Estimated by a model fitted to DFT

{"formula": "cubic TiW(110) [bcc (110)] grown on cubic YZn(100)", "xc": "ML-predicted r2SCAN+rVV10", "work of separation [J/m²]": 3.32}
{"formula": "fcc cobalt(100) grown on trigonal Zr5Te6(10-10)", "xc": "ML-predicted r2SCAN+rVV10", "work of separation [J/m²]": 2.47}
{"formula": "P-6m2 WC(11-20) on P213 PdGa(110)", "xc": "ML-predicted r2SCAN+rVV10", "work of separation [J/m²]": 3.5}
{"formula": "interface between CuAu(101) and quartz-type silica(0001)", "xc": "ML-predicted r2SCAN+rVV10", "remark": "this method failed a lab check: a work of adhesion's change between two substrates", "work of separation [J/m²]": 0.38}